Estimated by a model fitted to DFT

compound, theory, remark, work of separation W_sep [J/m^2]
P63/mmc CuScO2(11-20) on Pnma CaSnO3(010), ML-estimated r²SCAN+rVV10, -, 1.8
film of cubic BaSnO3(100) on cubic SrS(100), ML-estimated r²SCAN+rVV10, -, 2.33
I4/mmm Ba4Sb2O(101) on P4/mbm RbAlF4(100), ML-estimated r²SCAN+rVV10, -, 0.48
Au(001)/Al-terminated V2AlC(0001), ML-estimated r²SCAN+rVV10, "this method has passed no lab check, and failed one on pairs that react", 3.2